Estimated by a model fitted to DFT

At the ML-predicted r2SCAN+rVV10 level, Pm-3n Nb3Sn(111) on R-3m CdCl2(0001) (remark: this method failed a lab check: work of separation) shows a work per unit area to separate the interface into two free surfaces of 0.6 J m-2.

According to ML-predicted r2SCAN+rVV10, Pm-3m Cu3Au(111) on F-43m ZnS(110) (remark: this method failed a lab check: work of separation) has a work per unit area to separate the interface into two free surfaces of 1.09 J m-2.

According to ML-predicted r2SCAN+rVV10, cubic InP(110) on layered hexagonal MgMoN$_{2}$(0001) has a work per unit area to separate the interface into two free surfaces of 1.31 J m-2.

According to ML-predicted r2SCAN+rVV10, rhombohedral B(10$\bar{1}$1) on orthorhombic CsS(010) has a work per unit area to separate the interface into two free surfaces of 1.18 J m-2.

At the ML-predicted r2SCAN+rVV10 level, Im-3m Nb(110) on Pm-3n Nb3Sn(110) shows a work per unit area to separate the interface into two free surfaces of 4.33 J m-2.

According to ML-predicted r2SCAN+rVV10, cubic ScSb(100) on cubic CdTe(100) (remark: this method failed a lab check: work of separation) has a work per unit area to separate the interface into two free surfaces of 0.43 J m-2.

According to ML-predicted r2SCAN+rVV10, full-Heusler Co$_{2}$FeAl(110) on tetragonal BaTe$_{2}$(112) (remark: this method failed a lab check: work of separation) has a work per unit area to separate the interface into two free surfaces of 1.74 J m-2.

At the ML-predicted r2SCAN+rVV10 level, face-centered cubic Au(110) on CsCl-type HoRh(110) shows a work per unit area to separate the interface into two free surfaces of 2.98 J m-2.

At the ML-predicted r2SCAN+rVV10 level, β-Co(100) on tetragonal TiAl$_{3}$(112) shows a work per unit area to separate the interface into two free surfaces of 3.98 J m-2.

According to ML-predicted r2SCAN+rVV10, P4/mmm MnGa(001) on P63/mmc Tc(10-10) has a work per unit area to separate the interface into two free surfaces of 4.58 J m-2.

According to ML-predicted r2SCAN+rVV10, Pm-3m MgPd(111) on Fm-3m HfB12(100) has a work per unit area to separate the interface into two free surfaces of 3.11 J m-2.

According to ML-predicted r2SCAN+rVV10, Fm-3m LuS(100) on I4/mmm ZrH2(112) has a work per unit area to separate the interface into two free surfaces of 1.36 J m-2.

According to ML-predicted r2SCAN+rVV10, Im-3m Na(111) on R-3m Ba3As2O8(0001) (remark: this method failed a lab check: work of separation) has a work per unit area to separate the interface into two free surfaces of 0.75 J m-2.

At the ML-predicted r2SCAN+rVV10 level, cubic Rb$_{2}$TeCl$_{6}$(100) on α-NaFeO2-type KBiS$_{2}$(11$\bar{2}$0) shows a work per unit area to separate the interface into two free surfaces of 0.35 J m-2.

According to ML-predicted r2SCAN+rVV10, B1 NdTe(100) on cubic LiCl(100) (remark: this method failed a lab check: work of separation) has a work per unit area to separate the interface into two free surfaces of 0.3 J m-2.

According to ML-predicted r2SCAN+rVV10, trigonal TiSe$_{2}$(0001) on rhombohedral LiPb(10$\bar{1}$1) has a work per unit area to separate the interface into two free surfaces of 1.25 J m-2.

According to ML-predicted r2SCAN+rVV10, tetragonal SrGa$_{4}$(103) on tetragonal Mo$_{2}$N(001) has a work per unit area to separate the interface into two free surfaces of 2.34 J m-2.

According to ML-predicted r2SCAN+rVV10, Cmcm HfSi2(010) on F-43m ZnS(110) (remark: this method failed a lab check: work of separation) has a work per unit area to separate the interface into two free surfaces of 1.56 J m-2.

According to ML-predicted r2SCAN+rVV10, monoclinic Ag$_{2}$SiS$_{3}$(10$\bar{1}$) on trigonal MgAl$_{2}$C$_{2}$(0001) has a work per unit area to separate the interface into two free surfaces of 0.69 J m-2.

According to ML-predicted r2SCAN+rVV10, body-centered cubic K(111) on CsCl-type TbMg(100) has a work per unit area to separate the interface into two free surfaces of 0.76 J m-2.

According to ML-predicted r2SCAN+rVV10, orthorhombic AlTaO$_{4}$(001) on trigonal MgBr$_{2}$(0001) has a work per unit area to separate the interface into two free surfaces of 0.22 J m-2.

According to ML-predicted r2SCAN+rVV10, rhombohedral B$_{6}$P(01$\bar{1}$2) on rhombohedral Ba$_{3}$Nb$_{2}$O$_{8}$(0001) has a work per unit area to separate the interface into two free surfaces of 0.46 J m-2.

At the ML-predicted r2SCAN+rVV10 level, Bi(0001) on rock salt-type TaN(001) (remark: this method has passed no lab check, and failed one on pairs that react) shows a reversible work per unit area to separate the interface into two free surfaces of 1.01 J m-2.

According to ML-predicted r2SCAN+rVV10, cubic HoTe(100) on rhombohedral KLaTe$_{2}$(01$\bar{1}$2) (remark: this method failed a lab check: work of separation) has a work per unit area to separate the interface into two free surfaces of 0.46 J m-2.

At the ML-predicted r2SCAN+rVV10 level, tetragonal MnIr(110) on cubic BaNbO$_{3}$(110) shows a work per unit area to separate the interface into two free surfaces of 1.84 J m-2.

At the ML-predicted r2SCAN+rVV10 level, MgCu2-type ScNi$_{2}$(100) on tetragonal NbTe$_{4}$(100) shows a work per unit area to separate the interface into two free surfaces of 2.83 J m-2.

At the ML-predicted r2SCAN+rVV10 level, L12 ScRh$_{3}$(110) on hexagonal Zn(0001) shows a work per unit area to separate the interface into two free surfaces of 3.65 J m-2.

At the ML-predicted r2SCAN+rVV10 level, hexagonal Sc$_{2}$O$_{2}$S(0001) on rhombohedral KErS$_{2}$(0001) shows a work per unit area to separate the interface into two free surfaces of 0.24 J m-2.

At the ML-predicted r2SCAN+rVV10 level, La(001) on ScN(001) (remark: this method failed its lab check) shows a reversible work per unit area to separate the interface into two free surfaces of 1.26 J m-2.

At the ML-predicted r2SCAN+rVV10 level, tetragonal NbAs(001) on orthorhombic Ti$_{6}$Ge$_{5}$(110) shows a work per unit area to separate the interface into two free surfaces of 3.68 J m-2.

According to ML-predicted r2SCAN+rVV10, orthorhombic HfSi$_{2}$(010) on hexagonal CdSe(11$\bar{2}$0) (remark: this method failed a lab check: work of separation) has a work per unit area to separate the interface into two free surfaces of 1.55 J m-2.

According to ML-predicted r2SCAN+rVV10, rutile-type CoF$_{2}$(100) on rhombohedral CuRhO$_{2}$(10$\bar{1}$4) has a work per unit area to separate the interface into two free surfaces of 1.46 J m-2.